Output of a DFT surrogate.

Calculations on a (30-32)-oriented La<sub>6</sub>RhSn<sub>2</sub> surface (space group P-62m) with ML-r2SCAN yield a surface formation energy of 0.81 J m⁻².
Calculations on a vacant sulfur site in Ba<sub>2</sub>ThTiS<sub>6</sub> (space group Fm-3m) with ML-HSE06 (remark: further charges may be stable) yield a charge-state transition level (0/+) referenced to the VBM of 1.55 eV.